Neural-network predictions for known or invented materials.

| compound | symmetry | functional | Drude plasma energy ħΩ_p [eV] |
|---|---|---|---|
| BaHgZn<sub>2</sub>Ga<sub>2</sub> | P-3m1, #164 | ML-r2SCAN | 5.24 |
| SrYAl<sub>8</sub>Ni<sub>2</sub> | R-3m, #166 | ML-r2SCAN | 3.75 |